Calculated results with some random noise added

compound; symmetry; system; theory; remark; result
o-HfO2; Pca21; complex of carbon replacing oxygen and yttrium replacing hafnium; approximate HSE06 hybrid DFT; -; pair binding energy (C_O (q = +2) + Y_Hf (q = -1) → (C_O-Y_Hf) (q = +1), positive = bound) 0.32 eV
alpha-quartz SiO2; P3221; Sn on Si's site next to interstitial K; approximate HSE06 hybrid DFT; "the host may rearrange around Sn_Si–K_i(-1); the host may rearrange around K_i(-1)"; pair binding energy (Sn_Si (q = 0) + K_i (q = -1) → (Sn_Si-K_i) (q = -1), positive = bound) 4.89 eV
2H-WSe2; P63/mmc; complex of oxygen replacing selenium and tantalum replacing tungsten; approximate HSE06 hybrid DFT; -; pair binding energy (O_Se (q = 0) + Ta_W (q = -1) → (O_Se-Ta_W) (q = -1), positive = bound) 0 eV
alpha-Al2O3; R-3c; complex of carbon replacing aluminum and magnesium replacing aluminum; approximate HSE06 hybrid DFT; -; pair binding energy (C_Al (q = 0) + Mg_Al (q = -1) → (C_Al-Mg_Al) (q = -1), positive = bound) 0.53 eV